These calculated values have been blurred a little, so none is exact

Task: estimate the approximate HSE06 result for Sr$_{Hf}$-Cu$_{i}$ in monoclinic hafnia.
Answer: pairing energy for Sr$_{Hf}^{-2}$ + Cu$_{i}^{+1}$ ⇌ (Sr$_{Hf}$-Cu$_{i}$)$^{-1}$ (positive means attraction) 0.69 eV

Q: What does approximate HSE06 give for P$_{Si}$-Si$_{N}$ in beta-silicon nitride (remark: P_Si–Si_N(0) can rearrange into a lower defect; P_Si–Si_N(-1) can rearrange into a lower defect; P_Si–Si_N can rearrange into a lower defect)?
A: The E(-1/0) - E$_{VBM}$ is 2.9 eV.

Task: estimate the approximate HSE06 result for B on C's site next to interstitial H in 4H-SiC (P63mc).
Answer: pairing energy for neutral defects (positive means attraction) 3.36 eV

Q: What does approximate HSE06 give for Fe$_{Ga}$-F$_{i}$ in gallium nitride (GaN) (remark: Fe_Ga–F_i can rearrange into a lower defect; F_i can rearrange into a lower defect)?
A: The pairing energy for Fe$_{Ga}^{0}$ + F$_{i}^{-1}$ ⇌ (Fe$_{Ga}$-F$_{i}$)$^{-1}$ (positive means attraction) is 0.11 eV.